# Machine-learning estimates for possibly hypothetical materials (not first-principles results)

| Formula | Symmetry | System | Method | Remark | Result |
|---|---|---|---|---|---|
| Au5Nb6Ta | Immm | - | ML-r2SCAN | - | product of electrical resistivity ρ and carrier mean free path λ 11.8 ×10⁻¹⁶ Ω m² |
| Zn2GeS3 | P-1 | - | ML-r2SCAN | - | valence band DOS mass 1.86 m0 |
| CaCd5ClHOS5 | P21/m | - | ML-HSE06+D3 | - | average volume per atom 20.9 Å3/atom |
| ordered Ba0.75Sr0.25Au | Im-3m | - | ML-r2SCAN | - | product of electrical resistivity ρ and carrier mean free path λ 13.2 ×10⁻¹⁶ Ω m² |
| MgMn3SnB2 | I4/mmm | - | ML-r2SCAN | - | Fermi-surface rms average of vF 3.21 ×10⁵ m/s |
| OPRh | P213 | - | ML-GW (G0W0 from r2SCAN) | - | estimated min. direct gap (incl. SOC) 2.56 eV |
| rubidium hafnium chloride | Fm-3m | - | ML-r2SCAN+rVV10 | - | K 18 GPa |
| CsGaO3F | Cc | - | ML-r2SCAN shifted to the HSE06 gap | - | birefringence at a wavelength of 589 nm 0.121 |
| AgCdF6Tl | P42nm | - | ML-r2SCAN shifted to the HSE06 gap | - | real part of the refractive index at 589 nm with the electric field perpendicular to c 1.74 |
| Bi15Co18Pd6Sb5Te4 | C2/m | - | ML-r2SCAN+rVV10 | - | negative ratio of transverse to axial strain 0.307 |
| barium metatantalate | C2/m | - | ML-r2SCAN | - | conduction-band polaron binding energy 238 meV |
| AsIn2PSr | P63mc | - | ML-r2SCAN+rVV10 | - | K/μ 1.56 |
| Ca5Pt4Au4 | I4/m | - | ML-r2SCAN | - | 66 component of the elastic stiffness tensor in Voigt notation 31.3 GPa |
| Na2MnInF7 | Pnma | - | ML-r2SCAN+U | - | F_vib(600 K) -110 meV/atom |
| copper molybdate | P-1 | neutral oxygen vacancy defect, O-rich | ML-r2SCAN | - | energy of formation with atoms fixed at their unrelaxed positions 4.03 eV |
| CoNaO4Pa | Imma | - | ML-r2SCAN+U | - | average volume per atom 14.2 Å3/atom |
| ZrFe4 | I4/m | - | ML-r2SCAN | - | 11 component of the elastic stiffness tensor in Voigt notation 196 GPa |
| CuPS3 | R-3 | carbon incorporated on the phosphorus sublattice, in the growth that favours it most | ML-r2SCAN+rVV10 with HSE06 band edges | further charges may be stable | formation energy at the VBM for charge state 0 1.90 eV |
| InO2Pd9 | P4/mmm | - | ML-r2SCAN | - | R at λ = 550 nm 56.5 % |
| BiLaSb | P-1 | - | ML-r2SCAN+rVV10 | - | volumetric mass density 8.05 g/cc |
| H3O7PTa | P21/c | - | ML-r2SCAN+rVV10 | - | average sound velocity 2.89 km/s |
| NaO2Sc | Ia-3 | - | ML-r2SCAN | - | F_vib(200 K) 53.9 meV/atom |
| YGdH2Cl4 | P-6m2 | - | ML-r2SCAN+rVV10 shifted to the HSE06 gap | - | Abbe coefficient 37.8 |
| As3BaGeLaP3 | Cmc21 | - | ML-r2SCAN | - | universal anisotropy index A^U 0.67 |